1. AgB2Pd4Au in R-3m, (11-23) facet: ML-r²SCAN work function 4.84 eV